Calculated results with some random noise added

Within approximate HSE06, a complex of a Ta_Hf substitution and Zr on the Hf site in polar orthorhombic HfO2 (remark: some electrons of Ta_Hf–Zr_Hf(-4) may be the host's own; some electrons of Ta_Hf(-4) may be the host's own) is found to have a binding energy associated with Ta_Hf(-4) + Zr_Hf(0) → Ta_Hf–Zr_Hf(-4) of 0.16 eV.
Within approximate HSE06, C on Al's site next to C on Al's site in α-Al2O3 (remark: the host may rearrange around C_Al–C_Al(0); C_Al–C_Al(0) may not be converged) is found to have a binding energy for all-neutral constituents of 5.58 eV.
Substitutional arsenic on the silicon sublattice paired with chlorine in place of one carbon atom in 4H-SiC was studied in approximate HSE06, where its binding energy of the complex formed via As_Si(+1) + Cl_C(+1) → As_Si–Cl_C(+2) equals 1.01 eV.